The ML-estimated Debye temperature θ_D of K3In14Cu20 is 218 K.
Key facts about VAlRh2
• ML-estimated Debye temperature: 420 K
The ML-estimated Debye temperature Θ_D of BaNbOsAs2 lies near 399 K.
The ML-estimated Debye temperature of Zr(TeO4)2 is of order 528 kelvins.
Short answer: ML-estimated Debye temperature θ_D of MgGeAs2 is 310 kelvin.
Keep in mind that the ML-estimated characteristic Debye temperature of InCo2Al9 is 412 K.